Machine-learning estimates (not first-principles results):

Crystal  Space group  Case  Theory  Remark  Defect formation energy of the -1 charge state for EF at the valence band edge [eV]
Ag2CdSnTe4  I-42m  Ag on Cd's site, in the growth that favours it most  ML-r2SCAN+rVV10 with HSE06 band edges  further charges may be stable  0.46
Sr2MgGe2O7  P-421m  Rh on Mg's site, in the growth that favours it most  ML-r2SCAN with HSE06 band edges  further charges may be stable  6.16
double perovskite lanthanum zinc titanate  -  Ni replacing Zn (NiZn), under the most favorable growth conditions for the defect  ML-r2SCAN with HSE06 band edges  further charges may be stable  3.98
Cu2BeSiSe4  I-42m  interstitial H, in the growth that favours it most  ML-r2SCAN with HSE06 band edges  further charges may be stable  2.45
PbS (lead(II) sulfide)  Fm-3m, #225  Br replacing S (BrS), under the most favorable growth conditions for the defect  ML-r2SCAN+rVV10 with HSE06 band edges  further charges may be stable  2.24
CdGeP2 (cadmium germanium phosphide)  I-42d, #122  Ge-on-Cd antisite (GeCd), under the most favorable growth conditions for the defect  ML-r2SCAN with HSE06 band edges  further charges may be stable  3.17
Li8N2Te  I41md  O on N's site, in the growth that favours it most  ML-r2SCAN with HSE06 band edges  further charges may be stable  4.95
AgGaS2 (silver thiogallate)  Pmc21, #26  Ag vacancy defect (VAg), under the most favorable growth conditions for the defect  ML-r2SCAN+rVV10 with HSE06 band edges  further charges may be stable  0.94
CdIn4P4S  R3m, #160  H interstitial defect (H_i), under the most favorable growth conditions for the defect  ML-r2SCAN with HSE06 band edges  further charges may be stable  3.21
SiO2  Pbcn  interstitial O, in the growth that favours it most  ML-r2SCAN with HSE06 band edges  further charges may be stable  9.83
Ca2PtGeSe6  P21/c, #14  S replacing Se (SSe), under the most favorable growth conditions for the defect  ML-r2SCAN with HSE06 band edges  further charges may be stable  1.87
BaGe2P2  P42mc  interstitial H, in the growth that favours it most  ML-r2SCAN with HSE06 band edges  further charges may be stable  2.64
CdTe2  Pa-3, #205  Nb replacing Te (NbTe), under the most favorable growth conditions for the defect  ML-r2SCAN+rVV10 with HSE06 band edges  further charges may be stable  3.84
BaB2Se4  Cccm, #66  As replacing Se (AsSe), under the most favorable growth conditions for the defect  ML-r2SCAN+rVV10 with HSE06 band edges  further charges may be stable  3.05
KNbTeO6  P312, #149  W replacing Nb (WNb), under the most favorable growth conditions for the defect  ML-r2SCAN with HSE06 band edges  further charges may be stable  4.49
Ba5Se4S  Immm, #71  H interstitial defect (H_i), under the most favorable growth conditions for the defect  ML-r2SCAN+rVV10 with HSE06 band edges  further charges may be stable  3.54